# Estimates from a network trained on simulations for real and hypothetical materials

ML-DFT-r2SCAN predicts that the Ba-Au-In compound BaAu₂In₂ (space group I4/mmm, No. 139) has a compression modulus of 61 GPa. ML-DFT-r2SCAN gives disilicon tritelluride (space group C2/c, No. 15) a compression modulus of 9.3 GPa. ML-DFT-r2SCAN gives the Ba-Y-Al compound BaY₃Al₂ (space group Pmma, No. 51) a compression modulus of 40.3 GPa. ML-DFT-r2SCAN predicts that platinum indium selenide (Pt₃In₂Se₂) (space group R3̄m, No. 166) has a compression modulus of 85 GPa.